Machine-learned estimates follow: all values approximate what the named method would give, and none is a calculation or measurement. Some random noise has been added.

In this work, the interface segregation energy (referenced to the dopant inside the semiconductor, negative if the best interface site attracts it) for an interstitial Pt atom at the Si (110) face beneath a layer of NiP$_{3}$ (relaxed from COD 1526484) (remark: an idealized interface) at the ML-estimated r²SCAN level is -1.7 eV.
The ML-estimated r²SCAN prediction for the interface segregation energy (lowest-energy interface site minus semiconductor bulk site) of the Mo_i defect placed at the TaNi$_{2}$ (relaxed from COD 1522278)-on-Si (111) interface (remark: an idealized interface) is -2.2 eV.
Question: For the Hf$_{2}$Ga (relaxed from COD 1524524)/SiGe (001) heterointerface hosting one Nb atom in an interstitial position (remark: an idealized interface), what is the interfacial dopant segregation energy in ML-estimated r²SCAN? Answer: about -2.9 eV.
If you need the segregation energy (best interface site versus semiconductor bulk, negative values favour pile-up) for the Nb (bcc)/Ge (001) interface with Co at an interstitial site (remark: an idealized interface), ML-estimated r²SCAN gives about -2.3 eV.
Density functional theory with ML-estimated r²SCAN puts the dopant segregation energy (positive if the dopant prefers the semiconductor interior to every interface site) for C occupying one Si site at the buried interface of YZn-covered Si (110) (remark: an idealized interface) at -1.1 eV.
Turning to one Zr atom in an interstitial position located at the Si (110)/Ta$_{5}$B$_{6}$ boundary (remark: an idealized interface), the ML-estimated r²SCAN interface segregation energy amounts to -2.4 eV.
For the segregation energy (energy change on moving the dopant from inside the semiconductor to its most stable interface site) for a single Pt interstitial at the interface of Si (001) with an overlayer of amorphous Zr$_{0.7}$La$_{0.3}$O$_{1.85}$ (remark: an idealized interface; a learned potential made the glass), the ML-estimated r²SCAN value is -0.2 eV.
